Compound & Space group & Method & Estimated E$_{g}$ [eV] \\
\hline
tetragonal Ti$_{2}$Zr$_{2}$ZnCa$_{3}$O$_{12}$ & P4$_{2}$, tetragonal & ML-HSE06 & 4.39 \\
tetragonal Ca$_{3}$GeSe$_{4}$ & I4/mmm, tetragonal & ML-HSE06 & 1.70 \\
orthorhombic ThHfCsS$_{3}$ & Cmcm, orthorhombic & ML-HSE06 & 0.00 \\
orthorhombic Cu$_{12}$Li$_{2}$GeS$_{9}$ & Pmn2$_{1}$, orthorhombic & ML-HSE06 & 1.64 \\
triclinic C$_{10}$H$_{14}$CdN$_{4}$O$_{4}$ & P-1, triclinic & ML-HSE06 & 5.23 \\
triclinic PbAg$_{2}$Cd$_{8}$S$_{10}$ & P1, triclinic & ML-HSE06 & 1.74 \\
cubic ordered AlAs$_{0.25}$P$_{0.75}$ & P-43m, cubic & ML-G0W0 with spin-orbit coupling & 2.35 \\
triclinic C$_{12}$H$_{10}$CoN$_{4}$O$_{6}$V$_{2}$ & P-1, triclinic & ML-HSE06 & 3.09 \\